Estimated by a model fitted to DFT

Crystal & Symmetry & System & Functional & Migration barrier [eV] \\
\hline
BeO & P6₃mc, #186 & Crᵢ diffusion, wurtzite, doubly positive & ML-estimated r²SCAN & 1.9 \\
GaSb & - & Arᵢ diffusion, net charge 0 & ML-estimated HSE06 & 0.92 \\
GeO₂ & P3₁21, #152 & Bᵢ diffusion, α-quartz, triply positive & surrogate r²SCAN & 0.85 \\
ZnSe & - & Wᵢ diffusion, singly positive & estimated r²SCAN & 0.89 \\